Neural-network predictions for possibly hypothetical materials (not calculations):

When the CdSe1−xTex (x = 0.8125)/Hg0.375Cd0.3125Mg0.3125Te interface grown on In0.125Al0.875Sb(001) is calculated with ML-HSE06 + SOC (remark: this method failed a lab check), the conduction-band edge of the second layer above that of the first layer is -0.01 eV.
We ran ML-HSE06 + SOC on the Zn0.125Cd0.1875Mg0.6875S/In0.75Al0.25As0.3125P0.6875 interface grown on GaAs(001) (remark: this method failed a lab check) and found that its conduction-band edge of the second layer above that of the first layer is -0.21 eV.
We ran ML-HSE06 + SOC on the ZnxMg1−xS (x = 0.25)/Si1−xGex (x = 0.53125) interface grown on Zn0.6875Cd0.3125Se(001) (remark: this method failed a lab check) and found that its conduction-band edge of the second layer above that of the first layer is -0.55 eV.
We ran ML-HSE06 + SOC on the InxAl1−xAs (x = 0.8125)/In0.625Al0.375P0.6875Sb0.3125 interface grown on AlSb(001) (remark: this method failed a lab check) and found that its conduction-band edge of the second layer above that of the first layer is 0.60 eV.
We ran ML-HSE06 + SOC on the In0.5Al0.125Ga0.375As0.125Sb0.875/In0.875Al0.125As0.125Sb0.875 interface grown on In0.5Al0.125Ga0.375As0.125Sb0.875(001) (remark: this method failed a lab check) and found that its conduction-band edge of the second layer above that of the first layer is 0.00 eV.
We ran ML-HSE06 + SOC on the CdS/Ge interface grown on GaAs(001) (remark: this method failed a lab check) and found that its conduction-band edge of the second layer above that of the first layer is 0.48 eV.
We ran ML-HSE06 + SOC on the In0.375Ga0.625As0.875Sb0.125/In0.6875Ga0.3125As0.8125P0.1875 interface grown on InP(001) (remark: this method failed a lab check) and found that its conduction-band edge of the second layer above that of the first layer is -0.04 eV.
When the In0.0625Al0.9375As0.875Sb0.125/Si1−xGex (x = 0.21875) interface grown on GaAs(001) is calculated with ML-HSE06 + SOC (remark: this method failed a lab check), the conduction-band edge of the second layer above that of the first layer is -0.46 eV.
When the In0.9375Ga0.0625As0.9375Sb0.0625/InxAl1−xAs (x = 0.6875) interface grown on InP(001) is calculated with ML-HSE06 + SOC (remark: this method failed a lab check), the conduction-band edge of the second layer above that of the first layer is 0.44 eV.
When the InxGa1−xP (x = 0.6875)/In0.5Al0.4375Ga0.0625As0.875Sb0.125 interface grown on In0.125Ga0.875As(001) is calculated with ML-HSE06 + SOC (remark: this method failed a lab check), the conduction-band edge of the second layer above that of the first layer is 0.05 eV.
When In0.5Ga0.5P/Al0.3125Ga0.6875As0.4375Sb0.5625 on InP(001) is calculated with ML-HSE06 + SOC (remark: this method failed a lab check), the conduction-band edge of the second layer above that of the first layer is 0.32 eV.
When the ZnxCd1−xS (x = 0.5)/AlAs1−xPx (x = 0.5625) interface grown on AlAs(110) is calculated with ML-HSE06 + SOC (remark: this method failed a lab check), the conduction-band edge of the second layer above that of the first layer is 0.39 eV.
We ran ML-HSE06 + SOC on the In0.9375Ga0.0625As0.6875P0.3125/HgxCd1−xSe (x = 0.3125) interface grown on InAs0.9375Sb0.0625(001) (remark: this method failed a lab check) and found that its conduction-band edge of the second layer above that of the first layer is -0.15 eV.
When the InAs/GaAs1−xPx (x = 0.125) interface grown on InP(001) is calculated with ML-HSE06 + SOC (remark: this method failed a lab check), the conduction-band edge of the second layer above that of the first layer is 0.43 eV.
We ran ML-HSE06 + SOC on the Mg0.375Cd0.0625Zn0.5625O/In0.3125Al0.1875Ga0.5N interface grown on GaN(10−10) (remark: this method failed a lab check) and found that its conduction-band edge of the second layer above that of the first layer is -0.51 eV.
When the CdSe/InAs interface grown on InP0.8125Sb0.1875(001) is calculated with ML-HSE06 + SOC (remark: this method failed a lab check), the conduction-band edge of the second layer above that of the first layer is -0.23 eV.